Surrogate-model predictions

[ML-predicted r2SCAN+rVV10] hexagonal Cr₂AlC (0001)/orthorhombic V₂C (110) interface: work of separation = 5.11 J/m²
[ML-predicted r2SCAN+rVV10] δ-Ni₂Si (100)/MoSi2-type OsAl₂ (001) interface (remark: this method failed a lab check: work of separation): work of separation = 4.17 J/m²
[ML-predicted r2SCAN+rVV10] fluorite-type DyH₂ (111)/trigonal ZrS₂ (0001) interface (remark: this method failed a lab check: work of separation): work of separation = 1.67 J/m²
[ML-predicted r2SCAN+rVV10] P-62m TaN(11-20) on F-43m ZnS(110) (remark: this method failed a lab check: work of separation): work of separation = 0.35 J/m²